Within ML-DFT (r2SCAN), Ti alloyed with O (T = 900 K) is found to have a GB segregation free energy of -0.1 eV.
Pd alloyed with Mn (T = 450 K) was studied in ML-DFT (r2SCAN), where its GB segregation free energy equals 0.0 eV.
Within ML-DFT (r2SCAN), P in Mo at 450 K is found to have a GB segregation free energy of -1.8 eV.
Ru alloyed with Au (T = 800 K) was studied in ML-DFT (r2SCAN), where its GB segregation free energy equals -0.7 eV.
Within ML-DFT (r2SCAN), Pt alloyed with Re (T = 700 K) is found to have a GB segregation free energy of 0.0 eV.
Within ML-DFT (r2SCAN), Al alloyed with Tl (T = 700 K) is found to have a GB segregation free energy of -0.7 eV.
Within ML-DFT (r2SCAN), Cd in Ni at 900 K is found to have a GB segregation free energy of -0.7 eV.
Within ML-DFT (r2SCAN), Cu alloyed with As (T = 700 K) is found to have a GB segregation free energy of -0.6 eV.
Pd dissolved in Co (hcp) at 550 K was studied in ML-DFT (r2SCAN), where its GB segregation free energy equals -0.3 eV.
Cu alloyed with Mn (T = 500 K) was studied in ML-DFT (r2SCAN), where its GB segregation free energy equals -0.2 eV.
Within ML-DFT (r2SCAN), Mo alloyed with C (T = 750 K) is found to have a GB segregation free energy of -2.2 eV.
Cu alloyed with Cd (T = 750 K) was studied in ML-DFT (r2SCAN), where its GB segregation free energy equals -0.5 eV.
Within ML-DFT (r2SCAN), Pd alloyed with O (T = 600 K) is found to have a GB segregation free energy of -0.6 eV.
Within ML-DFT (r2SCAN), Cu alloyed with F (T = 500 K) is found to have a GB segregation free energy of -1.0 eV.
Within ML-DFT (r2SCAN), Rh alloyed with Sn (T = 750 K) is found to have a GB segregation free energy of -0.5 eV.
Within ML-DFT (r2SCAN), Pd alloyed with H (T = 400 K) is found to have a GB segregation free energy of -0.2 eV.
Ta alloyed with Li (T = 500 K) was studied in ML-DFT (r2SCAN), where its GB segregation free energy equals -0.9 eV.
Within ML-DFT (r2SCAN), Tc in Ni at 850 K is found to have a GB segregation free energy of -0.2 eV.
Within ML-DFT (r2SCAN), Ti alloyed with Y (T = 550 K) is found to have a GB segregation free energy of -0.3 eV.
Within ML-DFT (r2SCAN), I in Ni at 500 K is found to have a GB segregation free energy of -1.3 eV.
Within ML-DFT (r2SCAN), Mo in Co at 800 K is found to have a GB segregation free energy of -0.3 eV.
Ru alloyed with Ni (T = 450 K) was studied in ML-DFT (r2SCAN), where its GB segregation free energy equals -0.4 eV.
Within ML-DFT (r2SCAN), Y in Pt at 500 K is found to have a GB segregation free energy of -0.7 eV.
Within ML-DFT (r2SCAN), Ni alloyed with Ca (T = 700 K) is found to have a GB segregation free energy of -1.6 eV.
Within ML-DFT (r2SCAN), Ti alloyed with As (T = 750 K) is found to have a GB segregation free energy of -0.5 eV.
Ti in Co at 700 K was studied in ML-DFT (r2SCAN), where its GB segregation free energy equals -0.4 eV.
Within ML-DFT (r2SCAN), Cu alloyed with Ga (T = 650 K) is found to have a GB segregation free energy of -0.2 eV.
Within ML-DFT (r2SCAN), Cu alloyed with Bi (T = 900 K) is found to have a GB segregation free energy of -1.0 eV.
Within ML-DFT (r2SCAN), Mo alloyed with Y (T = 600 K) is found to have a GB segregation free energy of -1.4 eV.
Within ML-DFT (r2SCAN), Pt in Ti at 400 K is found to have a GB segregation free energy of -0.4 eV.
Ag alloyed with In (T = 450 K) was studied in ML-DFT (r2SCAN), where its GB segregation free energy equals -0.1 eV.
Within ML-DFT (r2SCAN), Al alloyed with Au (T = 650 K) is found to have a GB segregation free energy of -0.4 eV.